Estimates, from a fitted model

For each compound: ML-estimated band gap E_g [electron volts]; ML-estimated heat of formation [eV/atom]
Li2 Na2 Se4 Sn1 = 2.1 -1.1
SrSiP2O8 = 7.9 -3.0
Cs1 O12 S2 Ta3 = 3.9 -2.4
GeSi2 = 1.0 -0.06
Zn₀.₀₄Sc₀.₉₆N = 1.4 -2.1
NaH₅C₂Se = 3.8 -0.21
Rb₃.₇₅Li₁.₂₅SiP₃ = 1.8 -0.64
Mg2P0.04Pb0.96 = 0.14 -0.17
ZnSc₂S₂.₅₈Se₁.₄₂ [Fd-3m] = 1.8 -1.8
Ba1 Eu1 S4 Sn1 = 2.1 -1.7
Br1 Er1 O1 = 5.6 -3.3
Cl2 O5 P4 = 4.9 -1.4
Cs₁.₈K₀.₂Li₂O₄Ti = 5.0 -2.5
K₀.₁₅Na₀.₈₅Br = 6.8 -1.9
In₁.₄₁Ga₀.₅₉HgSe₄ = 1.6 -0.57
Sc₀.₉₇V₀.₀₃AgSnS₄ = 1.4 -1.0
Ca1 Nb2 O11 V2 = 2.2 -2.8
K2NbAgHg3S7 = 2.2 -0.72
TcSb2Se2Br6 = 1.4 -0.54
Fe1 I1 O1 = 1.8 -1.1
Sr0.94Ca0.06N2O6 = 4.8 -1.1
N2 Na1 Sb1 = 2.4 0.00
BaSr₀.₀₄Ca₁.₉₆As₂ [P-3m1] = 1.8 -1.3
K1 Sc1 Se2 = 2.4 -1.8
NbCu₃Se₀.₅S₃.₅ = 2.5 -0.70
Co3 Li1 O9 Zn4 = 1.9 -1.6
Ag3 Cs1 Se5 Sm2 = 1.7 -1.3
CdGa₁.₈In₀.₂S₄ = 3.3 -0.9
Zn₀.₉₂Cu₀.₀₈SiO₃ = 4.2 -2.6
Mg₀.₉₅Ni₀.₀₅Ir₂O₆ [P4₂/mnm] = 0.54 -1.3
CuIn0.59Al0.41Se2 [I-42d] = 1.5 -0.63
Ge2S = 1.0 -0.24